1. tetragonal ordered Mg0.4Cd0.6Se (space group No. 119): ML-r2SCAN average LTC at 300 K excluding isotope scattering, from r2SCAN Boltzmann transport calculations 5 W/mK
2. tetragonal Fe1 Ge2 Sc2 Si1 Y2 (space group No. 139): ML-r2SCAN bulk modulus B_0 84 GPa
3. Ga2S3 (space group Cc), at 300 K: ML-r2SCAN+rVV10 phonon thermal conductivity of the isotopically pure crystal 9 W/mK
4. Pt3Sn on top of AlSb (110): ML-r2SCAN with HSE06 band edges (remark: this method failed a lab check) barrier height Φ_Bn 1.0 eV
5. tetragonal Ho1 Si2 Zr2 (space group No. 139), (101) surface: ML-r2SCAN E_vac − E_F 3.3 eV
6. monoclinic Ba1 Cd1 O2 (space group No. 12): ML-HSE06 with spin-orbit coupling where it matters, over all directions electron band mass 0.4 m₀
7. bilayer La2TeI2: ML-r2SCAN+rVV10 (remark: this method failed a lab check) separation energy per unit area 0.21 J/m^2
8. crystalline Mo3Ta on amorphous HfO2: ML-r2SCAN (remark: a learned potential made the glass) rigid work of separation 2.8 J/m^2
9. In5S5Cl (space group P1), (111) surface: ML-r2SCAN ionization potential 5.9 eV
10. TaPt3 (space group Pm-3m): ML-r2SCAN electrical resistivity at 300 K 36 micro-ohm cm
11. tetragonal Au2 Ta3 Zr1 (space group No. 123): ML-r2SCAN rigidity modulus 51 GPa
12. SrZrO3/Sr0.5Pb0.5Sn0.75Ti0.25O3 heterojunction, strained to Sr0.5Pb0.5ZrO3 (001): an ML model of a dielectric-dependent hybrid + spin-orbit coupling (remark: this method failed a lab check) E_v(SrZrO3) - E_v(Sr0.5Pb0.5Sn0.75Ti0.25O3) -1.0 eV
13. CsCl (110) (Pm-3m) on top of CuGaS2 (110) (I-42d): ML-r2SCAN+rVV10 (remark: this method failed a lab check) work of separation per unit area 0.4 J/m^2
14. hexagonal K3 N3 O13 Pb3 Si6 (space group No. 182): ML-HSE06 electronic dielectric constant 3.2
15. triclinic C8H14Cl4PaN4S2 (space group No. 2): ML-r2SCAN+rVV10 estimated energy band gap 2.0 eV
16. orthorhombic Cl2 O4 Sr1 (space group No. 68), (100) surface, from the bulk band edges: ML-HSE06 ionization potential 7.3 eV
17. orthorhombic B2 Ca1 F2 Gd2 O6 (space group No. 70): ML-r2SCAN electron band mass 22 m₀
18. tetragonal Fe3 Ru1 Zr4 (space group No. 123), (113) surface: ML-r2SCAN surface energy 2.2 J/m^2
19. GaSb/Al0.5625Ga0.4375As0.25Sb0.75 on InP(001): ML-HSE06 + spin-orbit coupling (remark: this method failed a lab check) E_c(Al0.5625Ga0.4375As0.25Sb0.75) - E_c(GaSb) 0.1 eV
20. orthorhombic Ba2 Se5 Zn3 (space group No. 63), (130) surface, from the bulk band edges: ML-HSE06 ionization potential 5.0 eV
21. orthorhombic Al2 Ca4 N1 (space group No. 65), Ca–Al antisite pair, charge: 0: ML-r2SCAN energy required to interchange two atoms on nearby lattice sites 2.4 eV
22. InHf2Te4 (space group P2/m), (103) surface: ML-r2SCAN+rVV10 E_vac − E_F 4.3 eV
23. hexagonal N1 Ta5 Ti3 (space group No. 193), (10-12) surface: ML-r2SCAN E_vac − E_F 3.8 eV
24. Ta2Se on top of ZnO (000-1): ML-r2SCAN with HSE06 band edges (remark: this method failed a lab check) barrier height Φ_Bn 0.3 eV
25. glassy SiO2-Y2O3-SrO (molar ratio 65.8:29:5.2): ML-r2SCAN (remark: a learned potential made the glass) formation energy per atom -3.3 eV per atom
26. ReAsS (space group Pmn21): ML-r2SCAN+rVV10 bulk modulus B_0 175 GPa
27. Ge0.7Ti0.3O2 on 4H-SiC: ML-r2SCAN with hybrid band edges (remark: a learned potential made the glass; this method failed a lab check) E_c(Ge0.7Ti0.3O2) - E_c(4H-SiC) 0.5 eV
28. Y2Ni3InP4 (space group P-4m2): ML-HSE06 estimated energy band gap 0.0 eV
29. ScNiSi on GaN(000-1): ML-r2SCAN with HSE06 band edges (remark: this method failed a lab check) barrier height Φ_Bn 0.7 eV
30. LiCu3MgGe2S7 (space group Cc), (10-1) surface: ML-r2SCAN surface energy 0.5 J/m^2
31. Pb2GaAsO6 (space group R-3): ML-r2SCAN+U electron band mass 0.3 m₀
32. monoclinic Au5 Ca7 (space group No. 12), (101) surface: ML-r2SCAN E_vac − E_F 2.9 eV